Read every value below as a machine-learned estimate of what the stated method would give, not as a calculation or measurement. Some random noise has been added.

ML-predicted HSE06 | interstitial Co next to interstitial Nb in diamond cubic Si (Fd-3m) | pairing energy (neutral pair from neutral constituents, > 0 is attractive) | 1.96 eV
If ML-predicted HSE06 is used for an Au_Ge-Fe_Ge pair in zinc blende Si0.5Ge0.5 (ordered alloy), the resulting E_b (> 0 is attractive) for neutral defects is about 0.4 eV.
With the ML-predicted HSE06 functional, the neutral-interstitial binding energy for Ge containing Zn at an interstitial site attached to a cluster of four Zn substituted next to a vacancy works out to 2.5 eV.
Note on the defect in α-Ge made by adding a single Fe interstitial to a monovacancy with two C substituted in its first shell (remark: all defects neutral): stepwise interstitial binding energy with ML-predicted HSE06 is 3.91 eV.
The ML-predicted HSE06 interstitial-to-cluster binding energy for interstitial Mo added to the Zn3V complex in diamond-cubic germanium (Fd-3m) (remark: all defects neutral) is 2.04 eV.
For the Ca-Al pair (Ca_Ge–Al_Si) in zincblende SiGe (F-43m, #216, ordered alloy phase), the ML-predicted HSE06 complex binding energy for neutral pair from neutral constituents (energy released on pairing) is about 1.2 eV.
Within ML-predicted HSE06, the binding energy of the complex (> 0 is attractive) for neutral defects for an Y-vacancy complex (Y_Ge–v_Ge) in Ge comes to 3.1 eV.
For Hf at an interstitial site bound to a monovacancy with one C substituted in its first shell in germanium (Ge) (remark: all defects neutral), the ML-predicted HSE06 binding energy of the added interstitial is 4.7 eV.
The interstitial binding energy (relative to the existing neutral cluster and a distant neutral interstitial, positive if bound) for a single Pt interstitial trapped by a dopant-vacancy complex of composition Sn3V in silicon, according to ML-predicted HSE06, is about 2.5 eV.
For an interstitial Zn atom trapped by the vacancy-dopant cluster Te4V in diamond cubic Si (Fd-3m) (remark: all defects neutral), the ML-predicted HSE06 binding energy of the added interstitial is 0.7 eV.
We report the ML-predicted HSE06 E$_{bind}$ for neutral defects (energy released on pairing) for Fe$_\text{Si}$–Al$_\text{i}$ in zinc-blende SiGe (ordered alloy phase) as about 2.6 eV.
In ML-predicted HSE06, the interstitial-to-cluster binding energy associated with interstitial Co attached to a vacancy with four Be on neighbouring lattice sites in diamond cubic Si (remark: all defects neutral) is 1.58 eV.
For the E$_{bind}$ for neutral defects (positive if bound) of an interstitial Pd atom neighboring Cr at a substitutional site in diamond-cubic germanium, ML-predicted HSE06 yields 1.29 eV.
The ML-predicted HSE06 value of the total binding energy (energy released on assembling the neutral cluster from isolated neutral defects) for a complex of one vacancy and one C and three In on adjoining lattice sites in α-Ge is 2.63 eV.
With ML-predicted HSE06, the complex binding energy (neutral defects, energy cost of separating the pair) for molybdenum at an interstitial site adjacent to chromium at an interstitial site in diamond cubic elemental silicon is 1.3 eV.
Modelling interstitial F paired with Na on a lattice site in elemental silicon-I with ML-predicted HSE06, one finds that the association energy for neutral pair from neutral constituents (energy released on pairing) is 2.24 eV.
In ML-predicted HSE06, the complex binding energy for neutral pair from neutral constituents (> 0 is attractive) associated with Mg on Ge's site next to interstitial O in zinc-blende SiGe (F-43m, an ordered alloy) is 1.49 eV.
Question: For In on Ge's site next to interstitial Pt in diamond-cubic Ge (Fd-3m), what is the pairing energy for neutral pair from neutral constituents (> 0 is attractive) in ML-predicted HSE06? Answer: 0.82 eV.
